# Predictions of a model fitted to DFT for possibly hypothetical materials (not calculations)

Sr3Pd2In9 (space group P63/mmc) was studied in ML-r2SCAN meta-GGA, where its predicted bandgap energy equals 0.0 eV.
cobalt containing dissolved iodine at 400 kelvin was studied in ML-r2SCAN meta-GGA, where its segregation free energy at grain boundaries (ΔF_seg) equals -1.3 eV.
Within ML-r2SCAN meta-GGA, AgScSe2 (space group P-3m1) (remark: without LO-TO splitting) is found to have a highest optical phonon frequency at Γ of 262 cm⁻¹.
Within ML-r2SCAN meta-GGA, a neutral vacancy on the Se sublattice in Be₃ZnSe₄ (space group P4̄3m) (Se-rich) is found to have a defect formation enthalpy ΔHf of 4.3 eV.